ML estimates (not calculations).

With ML-r²SCAN, we obtain for YCrTeO₆ (P3̄1c, #163) an electronic permittivity of 4.08.
With ML-r2SCANh, we obtain for Sr2ZnTeO6 (C2/m) an electronic permittivity of 3.71.
With ML-r²SCAN, we obtain for La2(SeO4)3 (C2/c) an electronic permittivity of 2.99.
Calculations on Mg3(BO3)P (P63/mmc) with ML-r²SCAN yield an electronic permittivity of 4.05.
With ML-HSE06, we obtain for NdSbO₄ (C2/c, #15) an electronic permittivity of 3.88.
With ML-HSE06, we obtain for Na₃Mn₂Ag₂F₁₁ (Cmc2₁, #36) an electronic permittivity of 2.41.
With ML-r²SCAN, we obtain for Li₃Zn₂NbO₆ (C2/m, #12) an electronic permittivity of 4.24.
Calculations on Sc₄Ta₁₂Fe₆O₄₅ (C2/c, #15) with ML-HSE06 yield an electronic permittivity of 4.84.
Calculations on Ca2CrZrO6 (Cmcm) with ML-HSE06 yield an electronic permittivity of 4.81.
Calculations on NaPuO2(CO3) (P63/mmc) with ML-r²SCAN yield an electronic permittivity by r2SCAN of 3.00.
Calculations on KSbB₂O₆ (Cc, #9) with ML-r²SCAN yield an electronic permittivity of 2.78.
Calculations on Ca₂ZnAsP (Pmmn, #59) with ML-HSE06 yield an electronic permittivity of 8.7.
Calculations on Mg4BeSe5 (R-3m) with ML-HSE06 yield an electronic permittivity of 6.08.
With ML-r²SCAN, we obtain for CaPr₂Si₂S₈ (Cc, #9) an electronic permittivity by r2SCAN of 5.35.
With ML-HSE06, on the structure from r2SCANh, we obtain for YAl₇P₈ (P4̄m2, #115) an electronic permittivity in HSE06 of 7.28.
Calculations on BeInAsS (R3m, #160) with ML-HSE06 yield an electronic permittivity of 7.49.
With ML-HSE06, we obtain for GaAlAs₂O₈ (P1̄, #2) an electronic permittivity of 3.53.
With ML-HSE06, we obtain for SrLiMg2P5 (P1) an electronic permittivity of 7.67.
With ML-r²SCAN, we obtain for CsK₄RbGa₂O₁₀ (R3̄m, #166) an electronic permittivity of 2.61.
With ML-HSE06, we obtain for Sn₂MnS₄ (P2₁2₁2₁, #19) an electronic permittivity of 8.3.
Calculations on ThOs4Te12 (Pnma) with ML-HSE06 yield an electronic permittivity of 16.7.
With ML-HSE06, we obtain for Sb₂O₅ (C2/m, #12) an electronic permittivity of 3.73.
With ML-r²SCAN, we obtain for Ca3AlVCrO10 (I41/amd) an electronic permittivity of 3.87.
Calculations on CaHfFe₂TeO₉ (P2/m, #10) with ML-r2SCAN+U and HSE06 yield an electronic permittivity of 4.27.